Estimated by a model fitted to DFT

Formula	Functional	Work of separation [J/m²]
orthorhombic YSi(111)/monoclinic Nb2Se(001) interface	ML-r²SCAN+rVV10	1.38